Surrogate-model predictions

Substitutional Fe on the Hf sublattice paired with S replacing an O atom in monoclinic HfO2 was studied in ML-HSE06 (remark: shallow levels aren't counted), where its E(+3/+2) − E_VBM equals 1.7 eV.
Within ML-estimated HSE06, Ca in interstitial configuration, q = +2 in 3C-SiC is found to have a hopping barrier for long-range diffusion of 2.29 eV.
A complex of a substitutional vanadium impurity and a substitutional Sn impurity in Si was studied in estimated DFT-HSE06, where its Eb (Sn_Si[0] + vanadium_Si[+] ⇌ (Sn_Si–vanadium_Si)[+], isolated defects minus complex) equals 0.31 eV.
Within ML-predicted HSE06, a pair made of an O vacancy defect and vanadium in an interstitial position in alpha-Al2O3 (space group R-3c) is found to have a binding energy E_b for Vac_O^{0} + vanadium_i^{0} -> (Vac_O–vanadium_i)^{0} (energy cost of separating the pair) of 2.04 eV.
Migration of interstitial Ta in CdTe (space group F-43m) (zinc-blende, charge +1) was studied in surrogate r2SCAN, where its migration barrier equals 0.95 eV.
Within estimated HSE06, a nearest-neighbor pair of a beryllium atom at an interstitial site and substitutional boron on the silicon sublattice in α-quartz SiO2 (space group P3221) (remark: shallow levels aren't counted) is found to have a transition level above valence band (+1/-1) of 6.47 eV.
Interstitial Te in charge state 0 in wurtzite GaN was studied in ML-predicted r2SCAN, where its rate-limiting migration barrier equals 1.15 eV.
A Li_i interstitial beside a nitrogen vacancy in BN (space group F-43m) was studied in surrogate HSE06, where its binding energy (positive if they attract) (v_N(-1) + Li_i(0) → v_N–Li_i(-1)) equals 4.22 eV.
The K_Nb–V_Nb complex in bcc Nb was studied in surrogate r2SCAN, where its long-range migration barrier equals 1.47 eV.
A complex of Sn replacing a Ga atom and an extra, interstitial Cu atom in β-Ga2O3 was studied in ML-HSE06 (remark: shallow levels aren't counted), where its ε(+3/+2) measured down from the conduction band edge equals 2.74 eV.
A complex of Al substituting for Zr and the Be interstitial at nearest-neighbour separation in monoclinic ZrO2 was studied in ML-estimated HSE06, where its binding energy with the Fermi level at the conduction band's bottom equals 0.57 eV.
The nearest-neighbour configuration of a single Ta atom replacing Ge and the W_Ge substitutional defect in diamond-cubic Ge (space group Fd-3m) was studied in ML-estimated HSE06 (remark: shallow levels aren't counted), where its energy of the +1/0 transition below the conduction band bottom equals 0.06 eV.
Vacancy-mediated Se diffusion in La2O3 (space group P-3m1) (hexagonal, on O's site, paired with a vacancy of O, charge -2) was studied in estimated HSE06, where its migration energy equals 3.04 eV.
Within estimated HSE06, one Fe atom in an interstitial position as a nearest neighbour of a single Fe atom replacing Al in wurtzite AlN is found to have a binding energy of the +2 complex of 0.47 eV.
Interstitial Ti, q = +1 in cuprite Cu2O was studied in ML-HSE06, where its migration barrier equals 0.82 eV.
The Hf-on-Y substitution as a nearest neighbour of the Cl-on-O substitution in bixbyite Y2O3 was studied in surrogate HSE06, where its binding energy with pair and constituents neutral equals 0.74 eV.